Values estimated by a neural network for known or invented materials (not first-principles results).

Q: What does ML-r2SCAN with HSE06 band edges give for a Na(i) center in Ga3O3(PO4) (R3m, rhombohedral) (at the allowed chemical potentials that minimize its formation energy) (remark: further charges may be stable)?
A: The midgap formation energy is 0.9 eV.

Q: What does ML-r2SCAN with HSE06 band edges give for a Li(Sr) center in SrMg3SiN4 (I41/a, tetragonal) (at the allowed chemical potentials that minimize its formation energy) (remark: further charges may be stable)?
A: The midgap formation energy is 0.9 eV.

Task: estimate the ML-r2SCAN with HSE06 band edges result for a Cl(O) center in CuNbO3 (C2/m, monoclinic) (at the allowed chemical potentials that minimize its formation energy) (remark: further charges may be stable).
Answer: midgap formation energy 1.3 eV

Q: What does ML-r2SCAN with HSE06 band edges give for a Sm(Cd) center in LaCdB5O10 (P21/c, monoclinic) (at the allowed chemical potentials that minimize its formation energy) (remark: further charges may be stable)?
A: The midgap formation energy is 0.3 eV.

Q: What does ML-r2SCAN+rVV10 with HSE06 band edges give for interstitial H in Ag2CdSiTe2Se2 (C2) (in the growth that favours it most) (remark: further charges may be stable)?
A: The midgap formation energy is 1.5 eV.

Q: What does ML-r2SCAN with HSE06 band edges give for a Sn(S) center in MgZn2S3 (Imm2, orthorhombic) (at the allowed chemical potentials that minimize its formation energy) (remark: further charges may be stable)?
A: The midgap formation energy is 2.9 eV.

Task: estimate the ML-r2SCAN with HSE06 band edges result for an Er(Tb) center in hexagonal Tb2O3 (at the allowed chemical potentials that minimize its formation energy) (remark: further charges may be stable).
Answer: midgap formation energy 0.3 eV

Task: estimate the ML-r2SCAN with HSE06 band edges result for Ni vacancy in NiZnO2 (P3m1) (in the growth that favours it most) (remark: further charges may be stable).
Answer: midgap formation energy 2.4 eV

Task: estimate the ML-r2SCAN with HSE06 band edges result for a S(i) center in Mg3MnS4 (P-43m, cubic) (at the allowed chemical potentials that minimize its formation energy) (remark: further charges may be stable).
Answer: midgap formation energy 1.5 eV

Task: estimate the ML-r2SCAN with HSE06 band edges result for a C(P) center in ZnP2 (P21/c, monoclinic) (at the allowed chemical potentials that minimize its formation energy) (remark: further charges may be stable).
Answer: midgap formation energy 1.8 eV

Task: estimate the ML-r2SCAN+rVV10 with HSE06 band edges result for a S(Ag) center in GdAgS2 (P41212, tetragonal) (at the allowed chemical potentials that minimize its formation energy) (remark: further charges may be stable).
Answer: midgap formation energy 1.1 eV

Task: estimate the ML-r2SCAN+rVV10 with HSE06 band edges result for Pt on Be's site in Hg2BeTe3 (Cmc21) (in the growth that favours it most) (remark: further charges may be stable).
Answer: midgap formation energy 1.4 eV

Q: What does ML-r2SCAN with HSE06 band edges give for a Sm(Cd) center in CdAl4As4Se (R3m, rhombohedral) (at the allowed chemical potentials that minimize its formation energy) (remark: further charges may be stable)?
A: The midgap formation energy is 1.6 eV.

Q: What does ML-r2SCAN with HSE06 band edges give for an Al(Mg) center in ordered CaMgGe0.5Si0.5 (P4mm, tetragonal) (at the allowed chemical potentials that minimize its formation energy) (remark: further charges may be stable)?
A: The midgap formation energy is 0.2 eV.

Task: estimate the ML-r2SCAN with HSE06 band edges result for a S(Si) center in Ag2SiS3 (Cmc21, orthorhombic) (at the allowed chemical potentials that minimize its formation energy) (remark: further charges may be stable).
Answer: midgap formation energy 1.6 eV

Task: estimate the ML-r2SCAN with HSE06 band edges result for a Zr(Lu) center in Lu2Pd2O7 (Fd-3m, cubic) (at the allowed chemical potentials that minimize its formation energy) (remark: further charges may be stable).
Answer: midgap formation energy 0.2 eV

Task: estimate the ML-r2SCAN with HSE06 band edges result for a P(Si) center in MgGa2SiN4 (I-42m, tetragonal) (at the allowed chemical potentials that minimize its formation energy) (remark: further charges may be stable).
Answer: midgap formation energy -0.4 eV

Q: What does ML-r2SCAN+rVV10 with HSE06 band edges give for a K(Ba) center in BaYAgTe3 (Cmcm, orthorhombic) (at the allowed chemical potentials that minimize its formation energy) (remark: further charges may be stable)?
A: The midgap formation energy is -0.3 eV.

Task: estimate the ML-r2SCAN with HSE06 band edges result for a Pm(Te) center in CdGe4Te4Se (P3m1, trigonal) (at the allowed chemical potentials that minimize its formation energy) (remark: further charges may be stable).
Answer: midgap formation energy 2.6 eV

Task: estimate the ML-r2SCAN with HSE06 band edges result for a Te(Sn) center in MgSnTeO6 (P312, trigonal) (at the allowed chemical potentials that minimize its formation energy) (remark: further charges may be stable).
Answer: midgap formation energy -0.4 eV

Task: estimate the ML-r2SCAN with HSE06 band edges result for Ta on Ti's site in BaTiO3 (R3m) (in the growth that favours it most) (remark: further charges may be stable).
Answer: midgap formation energy -1.4 eV

Task: estimate the ML model of the study of a defect (r2SCAN+rVV10, against HSE06's band edges) result for a F(Te) center in BeTe (P63mc, hexagonal) (remark: further charges may be stable).
Answer: defect formation energy for a midgap Fermi level, minimized over the allowed atomic chemical potentials 3.0 eV

Task: estimate the ML-r2SCAN with HSE06 band edges result for an Ag(Zn) center in AgZn2InS4 (I-42m, tetragonal) (at the allowed chemical potentials that minimize its formation energy) (remark: further charges may be stable).
Answer: midgap formation energy 0.3 eV

Q: What does ML-r2SCAN with HSE06 band edges give for a Sn(As) center in Sr2Be2As3 (P4/ncc, tetragonal) (at the allowed chemical potentials that minimize its formation energy) (remark: further charges may be stable)?
A: The midgap formation energy is 1.4 eV.

Task: estimate the ML model of the study of a defect (r2SCAN, against HSE06's band edges) result for a Ti(V) center in Zn6VO4(PO4)3 (P1, triclinic) (remark: further charges may be stable).
Answer: defect formation energy for a midgap Fermi level, minimized over the allowed atomic chemical potentials 1.5 eV

Q: What does ML-r2SCAN+rVV10 with HSE06 band edges give for a F(Te) center in NbVTe2Cl6O2F8 (Cm, monoclinic) (at the allowed chemical potentials that minimize its formation energy) (remark: further charges may be stable)?
A: The midgap formation energy is 2.8 eV.

Q: What does ML-r2SCAN with HSE06 band edges give for F on O's site in MgTe6O13 (R-3) (in the growth that favours it most) (remark: further charges may be stable)?
A: The midgap formation energy is 0.5 eV.

Task: estimate the ML model of the study of a defect (r2SCAN+rVV10, against HSE06's band edges) result for a Tl(Ga) center in AgMg2GaTe4 (I-42m, tetragonal) (remark: further charges may be stable).
Answer: defect formation energy for a midgap Fermi level, minimized over the allowed atomic chemical potentials 0.3 eV

Task: estimate the ML model of the study of a defect (r2SCAN, against HSE06's band edges) result for interstitial S in Ta3N5 (Cmcm) (remark: further charges may be stable).
Answer: defect formation energy for a midgap Fermi level, minimized over the allowed atomic chemical potentials 2.9 eV

Q: What does an ML model of the study of a defect (r2SCAN, against HSE06's band edges) give for a Br(S) center in Cd3BeS4 (I-42m, tetragonal) (remark: further charges may be stable)?
A: The defect formation energy for a midgap Fermi level, minimized over the allowed atomic chemical potentials is -0.1 eV.

Q: What does ML-r2SCAN+rVV10 with HSE06 band edges give for S on Al's site in AgAl3As2S2 (P-4m2) (in the growth that favours it most) (remark: further charges may be stable)?
A: The midgap formation energy is 3.6 eV.

Q: What does ML-r2SCAN+rVV10 with HSE06 band edges give for a S(As) center in MgInGa2As3P2 (P21/c, monoclinic) (at the allowed chemical potentials that minimize its formation energy) (remark: further charges may be stable)?
A: The midgap formation energy is 1.4 eV.